Estimates, from a fitted model

# ML-estimated bulk modulus [gigapascals]; ML-estimated volume per atom [Å^3]; ML-estimated room-temperature thermal conductivity [W/(m K)]
Y0.9Tb0.1TiO3 (Pnma): 164, 11.64, 2.9
BaBiBrO<sub>2</sub>: 40.0, 22.8, 1.1
Ba(CoSb3)4: 91, 23.1, 3.0
SrZrF6: 40.7, 16.00, 2.2
KFeAs: 35.2, 23.4, 5.0
KF<sub>0.95</sub>Br<sub>0.05</sub>: 30.7, 20.0, 4.6
GaSBr: 18.6, 26.6, 2.2
AlFe<sub>1.82</sub>Mn<sub>0.18</sub>B<sub>2</sub> (Cmmm): 165, 9.38, 16
Ag(RuSb<sub>3</sub>)<sub>4</sub>: 100, 22.9, 2.8
Sr<sub>2</sub>As<sub>2</sub>O<sub>5</sub>: 48.6, 16.44, 1.9
AlMg<sub>3</sub>Ti<sub>4</sub>: 77, 18.77, 17
Nd2Ho3Sb5: 63, 29.8, 10
LaHfAsW<sub>2</sub>O<sub>11</sub>: 94, 13.85, 1.7
Ca3As2O8: 89, 12.64, 3.0
Cu<sub>2</sub>SrO<sub>4</sub>: 108, 12.45, 4.6
RuPt<sub>3</sub> (P-6m2): 283, 14.65, 56
CdMo<sub>2</sub>: 169, 17.10, 34
Cd<sub>2.99</sub>Y<sub>0.01</sub>Sb<sub>1.5</sub>Bi<sub>0.5</sub>: 45.5, 28.2, 0.71
vanadium digermanide (VGe<sub>2</sub>): 135, 14.89, 10
Ca3Mg2C4GeO15: 98, 10.97, 3.0
Ca<sub>2</sub>Al<sub>3</sub>Ge<sub>2</sub>I<sub>9</sub>O<sub>33</sub>: 42.7, 14.43, 1.3
YPt<sub>2</sub>As<sub>7</sub>: 128, 19.61, 2.6
VCoO4: 85, 11.34, 5.8
SN<sub>3</sub>: 11.2, 14.93, 4.7
Nb<sub>3</sub>Te<sub>6</sub>Au: 54, 25.9, 1.4
Cs<sub>2</sub>Mg(CO<sub>3</sub>)<sub>2</sub>: 39.6, 15.47, 1.7
Hg<sub>0.92</sub>Ca<sub>0.08</sub>O (Pnma): 63, 16.07, 1.4
CaBiBrO2: 44.8, 20.1, 1.5
BaGe3O7: 93, 13.60, 2.4
Sr<sub>2</sub>Y(CuO<sub>2</sub>)<sub>4</sub>: 117, 12.61, 4.0
Fe<sub>1.69</sub>Ni<sub>1.31</sub>P: 179, 11.33, 5.8
NdMn<sub>5</sub>: 77, 16.30, 3.0